Estimates, from a fitted model

For each compound: ML-estimated highest phonon frequency [cm⁻¹]; ML-estimated Debye temperature [kelvin]; ML-estimated formation energy [eV/atom]; ML-estimated total thermal conductivity [W/(cm K)]
NiH4F6Cl2N2: 2630, 248, -1.1, 0.0114
AgBi2Te4: 134, 150, -0.19, 0.0077
Sm0.8Tb0.2ScO3: 681, 516, -3.9, 0.0214
CaFe2Se3: 285, 218, -0.9, 0.0219
CsTa5O13: 989, 327, -3.0, 0.0245
BeCdSe2: 502, 265, -0.78, 0.0320
KRbF3: 355, 217, -2.5, 0.0143
Cs4TiSe4: 319, 121, -1.4, 0.00500
P0.94As0.06: 512, 307, -0.03, 0.095
CaIr0.58Rh0.42O3: 676, 411, -2.0, 0.0320
Fm-3m Cs2KYCl6: 287, 178, -2.5, 0.0083
Ti4InSi3: 452, 519, -0.69, 0.112
Ia-3 Te3Yb2: 145, 167, -1.5, 0.0128
Zr0.74Ta0.26B: 657, 599, -0.9, 0.493
BaAlAgS3: 442, 256, -1.5, 0.0072
Sc2WO6: 865, 559, -3.2, 0.082
Fm-3m Ba2SrTeO6: 751, 371, -2.7, 0.0184
WSe2O7: 1000, 268, -1.4, 0.0224
Y3S3N: 465, 332, -2.3, 0.0286
Sr6Sb2S10: 353, 248, -1.7, 0.0112
P-6c2 KV(GeO3)3: 1007, 422, -2.1, 0.0239
BaP: 370, 223, -1.2, 0.0177
B4Au: 1105, 539, 0.04, 0.398
BiSbTe4: 158, 155, -0.12, 0.0129